Surrogate-model predictions

Compound & Theory & Remark & Ideal work of separation (W$_{sep}$) [J m-2] \\
\hline
Pm-3m PdCu3(110) on Pnnm RuSb2(110) & ML-estimated r2SCAN+rVV10 & this method failed a lab check: work of separation & 2.52 \\
palladium(111) grown on niobium-tin(111) & ML-estimated r2SCAN+rVV10 & - & 4.5 \\
lanthanum tristannide (100) grown on trigonal silica(10-11) & ML-estimated r2SCAN+rVV10 & this method failed a lab check: work of separation & 2.21 \\
PdGa(111) grown on body-centered cubic tungsten(111) & ML-estimated r2SCAN+rVV10 & - & 4.16 \\